Task: estimate the ML-r²SCAN+rVV10 with HSE06 band edges result for a ZnGeN₂(010) (Pna2₁)/CaHCl(001) (P4/nmm) stack.
Answer: conduction band offset of the film with respect to the substrate -1.24 eV

Task: estimate the ML-r²SCAN+rVV10 with HSE06 band edges result for a MoS₂(0001) (P6₃/mmc)/BeS(110) (F4̄3m) stack.
Answer: conduction band offset of the film with respect to the substrate -1.08 eV

Task: estimate the ML-r²SCAN+rVV10 with HSE06 band edges result for a Ga₂O₃(100) (C2/m)/Pb₂ZrTiO₆(100) (I4mm) [perovskite (110)] stack.
Answer: conduction band offset of the film with respect to the substrate -0.37 eV

Q: What does ML-r²SCAN+rVV10 with HSE06 band edges give for a Cu₂CdGeTe₄(110) (I4̄2m)/La₂TiO₅(100) (Pnma) stack, coincidence cell 2?
A: The conduction band offset of the film with respect to the substrate is -2.02 eV.

Task: estimate the ML-r²SCAN+rVV10 with HSE06 band edges result for a ZnRh₂O₄(110) (Fd3̄m)/MnO₂(100) (P4₂/mnm) stack.
Answer: conduction band offset of the film with respect to the substrate 1.57 eV

Task: estimate the ML-r²SCAN+rVV10 with HSE06 band edges result for P42/nmc ZrO2(001) on P-4m2 AlInAs2(100) [zincblende (110)].
Answer: conduction band offset of the film with respect to the substrate 0.35 eV

Task: estimate the ML-r²SCAN+rVV10 with HSE06 band edges result for R-3m LiRhO2(10-14) on P6322 BaAl2O4(10-10), fit 2.
Answer: conduction band offset of the film with respect to the substrate -0.33 eV

Task: estimate the ML-r²SCAN+rVV10 with HSE06 band edges result for a ZnTe(110) (F4̄3m)/Tl₂PtCl₆(100) (Fm3̄m) stack.
Answer: conduction band offset of the film with respect to the substrate 1.18 eV

Q: What does ML-r²SCAN+rVV10 with HSE06 band edges give for a Zr₂N₂S(0001) (P6₃/mmc)/SrS(100) (Fm3̄m) stack?
A: The conduction band offset of the film with respect to the substrate is -1.45 eV.

Q: What does ML-r²SCAN+rVV10 with HSE06 band edges give for Fm-3m NaBr(100) on Cmcm Ta3N5(110)?
A: The conduction band offset of the film with respect to the substrate is 1.79 eV.

Task: estimate the ML-r²SCAN+rVV10 with HSE06 band edges result for P-43m Cu3NbSe4(100) on Fm-3m SrCl2(111), fit 3.
Answer: conduction band offset of the film with respect to the substrate -1.79 eV

Task: estimate the ML-r²SCAN+rVV10 with HSE06 band edges result for a BaSnO₃(100) (Pm3̄m)/Ho₂O₂Se(0001) (P3̄m1) stack (remark: 4f levels left out).
Answer: conduction band offset of the film with respect to the substrate -2.61 eV

Task: estimate the ML-r²SCAN+rVV10 with HSE06 band edges result for I4/mcm CsN3(112) on P21/c SrBiO3(011).
Answer: conduction band offset of the film with respect to the substrate 2.89 eV

Task: estimate the ML-r²SCAN+rVV10 with HSE06 band edges result for P63/mmc InGaO3(0001) on P21/c SrNb2O6(101).
Answer: conduction band offset of the film with respect to the substrate -1.32 eV

Q: What does ML-r²SCAN+rVV10 with HSE06 band edges give for a ScAl₃N₄(010) (Cm) [wurtzite (11-20)]/CdTiN₂(001) (P4/nmm) stack?
A: The conduction band offset of the film with respect to the substrate is 2.55 eV.

Q: What does ML-r²SCAN+rVV10 with HSE06 band edges give for a XeF₄(102̄) (P2₁/c)/BaO(100) (Fm3̄m) stack, coincidence cell 2?
A: The conduction band offset of the film with respect to the substrate is -1.40 eV.

Task: estimate the ML-r²SCAN+rVV10 with HSE06 band edges result for a LiNbO₃(112̄0) (R3c)/MgSe(100) (Fm3̄m) stack.
Answer: conduction band offset of the film with respect to the substrate -0.91 eV

Q: What does ML-r²SCAN+rVV10 with HSE06 band edges give for a Sb₂Te₃(0001) (R3̄m)/ThO₂(111) (Fm3̄m) stack?
A: The conduction band offset of the film with respect to the substrate is -3.75 eV.

Task: estimate the ML-r²SCAN+rVV10 with HSE06 band edges result for a KErS₂(0001) (R3̄m)/CuInSe₂(101) (I4̄2d) stack (remark: 4f levels left out).
Answer: conduction band offset of the film with respect to the substrate 3.17 eV

Task: estimate the ML-r²SCAN+rVV10 with HSE06 band edges result for Cmc21 Ge2ON2(110) on P2/c ScTaO4(010).
Answer: conduction band offset of the film with respect to the substrate -0.35 eV

Task: estimate the ML-r²SCAN+rVV10 with HSE06 band edges result for a CaSnF₆(011̄2) (R3̄)/WO₃(001) (P4/nmm) stack.
Answer: conduction band offset of the film with respect to the substrate 3.91 eV

Q: What does ML-r²SCAN+rVV10 with HSE06 band edges give for a MgH₂(110) (P4₂/mnm)/SnS₂(0001) (P3̄m1) stack?
A: The conduction band offset of the film with respect to the substrate is 2.58 eV.

Q: What does ML-r²SCAN+rVV10 with HSE06 band edges give for a Cu₂ZnSnSe₄(100) (I4̄)/SnO(001) (P4/nmm) stack?
A: The conduction band offset of the film with respect to the substrate is 0.13 eV.

Task: estimate the ML-r²SCAN+rVV10 with HSE06 band edges result for a PrOI(001) (P4/nmm)/Ba₂TiSi₂O₈(110) (P4bm) stack (remark: 4f levels left out).
Answer: conduction band offset of the film with respect to the substrate -0.49 eV